# Machine-learning estimates for possibly hypothetical materials (not calculations)

Within ML-r2SCAN meta-GGA, glassy cobalt-iron-aluminum-boron (48 at.% Co, 16 at.% Fe, 15 at.% Al and 21 at.% B) (remark: a learned potential made the glass) is found to have a mean bond length of 2.44 Å. amorphous Te69Ni13Zr11Hf7 oxide was studied in ML-r2SCAN+rVV10 (remark: a learned potential made the glass), where its mean bond length equals 2.00 Å.